Panel (b): Bi20Mo12Cl4O63, room-temperature ML-estimated band-gap energy 3.35 eV.
Panel (b): BaEr1.8Eu0.2S4, room-temperature ML-estimated band-gap energy 2.41 eV.
Panel (b): La0.84Y0.16H3, room-temperature ML-estimated band-gap energy 2.02 eV.
Panel (b): Ba0.3Sr0.7TiO3, room-temperature ML-estimated band-gap energy 3.37 eV.
Panel (b): Sn0.1125Sb0.0375C, room-temperature ML-estimated band-gap energy 1.31 eV.